Machine-learning estimates, not calculations

ML-estimated r²SCAN+rVV10 run on cubic yttrium antimonide (100)/tetragonal iron platinum (001) finished: ideal work of separation = 2.71 J m-2
ML-estimated r²SCAN+rVV10 run on tetragonal magnesium fluoride (100)/tetragonal Si₃Ge(112) [diamond structure (110)] finished: ideal work of separation = 0.6 J m-2